Q: What does an ML model of the study of a defect (r2SCAN, against HSE06's band edges, with one trapped carrier's self-interaction removed) give for O-site F in TiBaO3 (R3m, no. 160) (remark: further charges may be stable)?
A: The defect's formation energy in mid-gap, under the growth that favours it is -1.44 eV.

Task: estimate the ML-r2SCAN+rVV10 with HSE06 band edges result for Zr-site Lu in ZrP2S6 (R3, no. 146) (Δμ at the growth limit of lowest defect ΔH_f) (remark: further charges may be stable).
Answer: formation energy with Fermi level in mid gap 0.35 eV

Q: What does an ML model of the study of a defect (r2SCAN, against HSE06's band edges) give for Co-site Fe in Co4TaHf2ScSb4 (P-42m, no. 111) (remark: further charges may be stable)?
A: The defect's formation energy in mid-gap, under the growth that favours it is 0.49 eV.

Q: What does ML-r2SCAN with HSE06 band edges give for interstitial K in CaMgGe (Pnma) (in the growth that favours it most) (remark: further charges may be stable)?
A: The formation energy with Fermi level in mid gap is 4.08 eV.

Q: What does ML-r2SCAN+rVV10 with HSE06 band edges give for a Ba-on-Ca antisite in CaBa2Sb2 (Ibam, no. 72) (Δμ at the growth limit of lowest defect ΔH_f) (remark: further charges may be stable)?
A: The formation energy with Fermi level in mid gap is 0.55 eV.

Task: estimate the ML-r2SCAN with HSE06 band edges result for Se-site Cu in ZnBa2GeSe4 (I-4, no. 82) (Δμ at the growth limit of lowest defect ΔH_f) (remark: further charges may be stable).
Answer: formation energy with Fermi level in mid gap 2.08 eV

Q: What does ML-r2SCAN with HSE06 band edges give for O-site Cl in HfCa2O4 (Pbam, no. 55) (Δμ at the growth limit of lowest defect ΔH_f) (remark: further charges may be stable)?
A: The formation energy with Fermi level in mid gap is 0.32 eV.

Q: What does ML-r2SCAN+rVV10 with HSE06 band edges give for F on Se's site in MgHg3Se4 (P-43m) (in the growth that favours it most) (remark: further charges may be stable)?
A: The formation energy with Fermi level in mid gap is 1.26 eV.

Task: estimate the ML model of the study of a defect (r2SCAN, against HSE06's band edges) result for H at an interstitial site in Zr3N4 (Pnma, no. 62) (remark: further charges may be stable).
Answer: defect's formation energy in mid-gap, under the growth that favours it 0.66 eV

Task: estimate the ML-r2SCAN+rVV10 with HSE06 band edges result for a missing Cd atom in Sn3Ag2Cd29Te34S2 (P21, no. 4) (Δμ at the growth limit of lowest defect ΔH_f) (remark: further charges may be stable).
Answer: formation energy with Fermi level in mid gap 1.12 eV

Task: estimate the ML-r2SCAN+rVV10 with HSE06 band edges result for Sb on Ga's site in Ga2SbP (I-42d) (in the growth that favours it most) (remark: further charges may be stable).
Answer: formation energy with Fermi level in mid gap 2.05 eV

Task: estimate the ML-r2SCAN with HSE06 band edges result for S-site Cl in Li3SbS4 (Pmn21, no. 31) (Δμ at the growth limit of lowest defect ΔH_f) (remark: further charges may be stable).
Answer: formation energy with Fermi level in mid gap 1.15 eV

Q: What does an ML model of the study of a defect (r2SCAN+rVV10, against HSE06's band edges) give for interstitial H in PbS3 (P21/m) (remark: further charges may be stable)?
A: The defect's formation energy in mid-gap, under the growth that favours it is 0.94 eV.

Q: What does an ML model of the study of a defect (r2SCAN, against HSE06's band edges) give for a missing O atom in C15H11N3O3 (Cc, no. 9) (remark: further charges may be stable)?
A: The defect's formation energy in mid-gap, under the growth that favours it is 0.56 eV.

Task: estimate the ML-r2SCAN with HSE06 band edges result for Si-site Fe in SiO2 (P21/c, no. 14) (Δμ at the growth limit of lowest defect ΔH_f) (remark: further charges may be stable).
Answer: formation energy with Fermi level in mid gap 1.44 eV

Task: estimate the ML-r2SCAN with HSE06 band edges result for C on N's site in Hf3O3N2 (Cm) (in the growth that favours it most) (remark: further charges may be stable).
Answer: formation energy with Fermi level in mid gap 2.33 eV

Task: estimate the ML-r2SCAN with HSE06 band edges result for a missing Hf atom in HfNa2S3 (C2/c, no. 15) (Δμ at the growth limit of lowest defect ΔH_f) (remark: further charges may be stable).
Answer: formation energy with Fermi level in mid gap 2.23 eV

Task: estimate the ML-r2SCAN with HSE06 band edges result for N on Te's site in NaTlTe (Pnma) (in the growth that favours it most) (remark: further charges may be stable).
Answer: formation energy with Fermi level in mid gap 3.39 eV

Q: What does ML-r2SCAN with HSE06 band edges give for a missing O atom in GdLi4SbO6 (C2, no. 5) (Δμ at the growth limit of lowest defect ΔH_f) (remark: further charges may be stable)?
A: The formation energy with Fermi level in mid gap is 1.53 eV.

Task: estimate the ML-r2SCAN with HSE06 band edges result for S on Cl's site in CuCl2 (Pbcn) (in the growth that favours it most) (remark: further charges may be stable).
Answer: formation energy with Fermi level in mid gap 1.29 eV

Q: What does an ML model of the study of a defect (r2SCAN, against HSE06's band edges) give for Cl at an interstitial site in W2Ba3O9 (R-3c, no. 167) (remark: further charges may be stable)?
A: The defect's formation energy in mid-gap, under the growth that favours it is 4.14 eV.

Task: estimate the ML-r2SCAN with HSE06 band edges result for a missing vanadium atom in LiVO4H2 (C2, no. 5) (Δμ at the growth limit of lowest defect ΔH_f) (remark: further charges may be stable).
Answer: formation energy with Fermi level in mid gap 5.24 eV

Task: estimate the ML-r2SCAN with HSE06 band edges result for O-site N in Ga2SiO5 (P21/c, no. 14) (Δμ at the growth limit of lowest defect ΔH_f) (remark: further charges may be stable).
Answer: formation energy with Fermi level in mid gap 2.30 eV

Q: What does an ML model of the study of a defect (r2SCAN+rVV10, against HSE06's band edges) give for N at an interstitial site in TbSb3S6 (P21/m, no. 11) (remark: further charges may be stable)?
A: The defect's formation energy in mid-gap, under the growth that favours it is 2.71 eV.

Task: estimate the ML-r2SCAN+rVV10 with HSE06 band edges result for Pd on Mg's site in Mg2BeZnSe4 (I-42m) (in the growth that favours it most) (remark: further charges may be stable).
Answer: formation energy with Fermi level in mid gap 1.27 eV

Q: What does ML-r2SCAN+rVV10 with HSE06 band edges give for a Sr-on-S antisite in Sr2Li3NaS4 (P4/nmm, no. 129) (Δμ at the growth limit of lowest defect ΔH_f) (remark: further charges may be stable)?
A: The formation energy with Fermi level in mid gap is 2.16 eV.

Q: What does an ML model of the study of a defect (r2SCAN+rVV10, against HSE06's band edges) give for S-site H in Ga2AsS4 (P4/nnc, no. 126) (remark: further charges may be stable)?
A: The defect's formation energy in mid-gap, under the growth that favours it is 1.64 eV.

Task: estimate the ML-r2SCAN with HSE06 band edges result for interstitial O in TlCr2PaO8 (C2/m) (in the growth that favours it most) (remark: further charges may be stable).
Answer: formation energy with Fermi level in mid gap 1.50 eV

Task: estimate the ML-r2SCAN+rVV10 with HSE06 band edges result for C on Sb's site in GaB2Sb3 (Cc) (in the growth that favours it most) (remark: further charges may be stable).
Answer: formation energy with Fermi level in mid gap 2.12 eV

Task: estimate the ML model of the study of a defect (r2SCAN, against HSE06's band edges) result for Mg-site Ti in ZnMg8N6 (P63/mcm, no. 193) (remark: further charges may be stable).
Answer: defect's formation energy in mid-gap, under the growth that favours it 0.63 eV

Task: estimate the ML model of the study of a defect (r2SCAN+rVV10, against HSE06's band edges) result for interstitial H in ZrRuTe (F-43m) (remark: further charges may be stable).
Answer: defect's formation energy in mid-gap, under the growth that favours it 1.52 eV

Q: What does ML-r2SCAN+rVV10 with HSE06 band edges give for a S-on-P antisite in AlCdPS (R3m, no. 160) (Δμ at the growth limit of lowest defect ΔH_f) (remark: further charges may be stable)?
A: The formation energy with Fermi level in mid gap is 0.10 eV.